Output of a DFT surrogate for real and hypothetical materials:

Task: estimate the ML-r2SCAN shifted to the HSE06 gap result for Sm₂GeO₄(CO₃) (P1̄, #2).
Answer: zero-frequency electronic birefringence Δn(0) 0.071

Q: What does ML-r2SCAN give for Ba₂Ni₃Sn₅ (P4/mbm, #127)?
A: The product of resistivity and mean free path is 22.1 ×10⁻¹⁶ Ω m².

Q: What does ML-r2SCAN give for Y2Ni2Au3 (C2/m)?
A: The Drude plasma energy (maximum over directions) is 4.27 eV.

Task: estimate the ML-r2SCAN result for KNd₂CuS₄ (Cmcm, #63).
Answer: minimal lattice thermal conductivity (k_min) 0.641 W/m-K

Task: estimate the ML-r2SCAN+SOC result for K6BaI8 (Fm-3m).
Answer: energy separation of the spin-split conduction bands 0.0 meV

Task: estimate the ML-r2SCAN+rVV10 result for C₈H₁₄N₂O₉Ba (C2/c, #15).
Answer: elastic stiffness constant C12 20 GPa

Task: estimate the ML-r2SCAN result for NbRh6Zn (P4/mmm) (remark: probably metallic, and in good metals electrons carry most of the heat).
Answer: minimal lattice thermal conductivity (k_min) 1.18 W/m-K

Q: What does ML-r2SCAN give for GdLiOTe (P4/nmm, #129)?
A: The VB1–VB2 splitting in the spin channel of the VBM is 0.006 eV.

Q: What does ML-r2SCAN give for HfNbFe4 (R-3m)?
A: The spin polarization at the Fermi level is 17 %.

Task: estimate the ML-r2SCAN result for O₂PdZn (P2₁/m, #11).
Answer: calculated density 7.21 g/cm³

Task: estimate the ML-r2SCAN result for Sr₂Ga₂Au (C2, #5).
Answer: reflectance dip wavelength 533 nm

Task: estimate the ML-r2SCAN+rVV10 with HSE06 band edges result for MgTiO₃(0001) deposited on CuGaS₂(101).
Answer: ΔE_c (MgTiO₃ relative to CuGaS₂) 0.94 eV

Task: estimate the ML-r2SCAN result for Sr₂CoGe₄ (P6₃/mmc, #194).
Answer: magnetization M 0.001 Bohr magnetons per atom

Task: estimate the ML-r2SCAN result for ScAuNi₅ (P4/mmm, #123).
Answer: figure of merit ρλ along the optimal transport axis 10.7 ×10⁻¹⁶ Ω m²

Q: What does ML-r2SCAN give for NbPdRuRh₃ (Pnma, #62)?
A: The ε″ (interband, 1.5 eV) is 52.4.

Q: What does ML-r2SCAN give for Y₂ScZr (P4mm, #99)?
A: The calculated density is 4.59 g/cm³.